# Learned estimates of DFT results (not first-principles results)

ML-DFT-r2SCAN run on a-Al0.59Mg0.31Ti0.1O1.395 (remark: a learned potential made the glass) finished: per-atom formation energy = -3.06 eV per atom
ML-DFT-HSE06 run on BaB4O6F2 (Cc) finished: ε∞ = 2.30
ML-r²SCAN, quasi-harmonic to first order run on BaCu2BS4 (P-1) finished: average linear CTE at 300 K (r2SCAN) = 14.9 ppm/K
ML-r²SCAN+rVV10 run on a-Al74B14H8O4 (1.570 g/cc) (remark: a learned potential made the glass) finished: Young modulus = 61 GPa
ML-HSE06 + SOC run on CdS0.3125Se0.625Te0.0625/Si0.5Ge0.5 on GaSb(001) (remark: this method failed a lab check) finished: VBO (first layer relative to the second layer) = -1.22 eV
ML-DFT-r2SCAN run on BaMg6O7 (P21) finished: electronic dielectric permittivity εel (r2SCAN meta-GGA) = 3.05
ML-r²SCAN+rVV10 run on amorphous Si96Ba4 oxide (remark: a learned potential made the glass) finished: density ρ = 2.37 g cm⁻³
ML-r²SCAN+rVV10 run on monolayer PtS2 on Pd(111) finished: unrelaxed work of separation W_sep = 1.75 J/m^2
ML-r²SCAN+U run on Ca9Gd3V3CrFe6O33 (C2/c) finished: predicted energy gap = 1.02 eV
ML-r²SCAN+rVV10 run on a-P0.72Hf0.28O2.36 (remark: a learned potential made the glass) finished: density ρ = 3.93 g cm⁻³
ML-HSE06+D3 run on LaGeSe3 (R-3), V_Se⁰, selenium chemical potential at its upper limit finished: E_form = 2.18 eV
ML-DFT-r2SCAN run on amorphous SiO2/HfO2 with an oxide layer of 50% Na and 50% Y (remark: a learned potential made the glass; this method failed a lab check; the HfO2 is largely crystalline) finished: threshold-voltage change (ΔVTH) = -1.096 V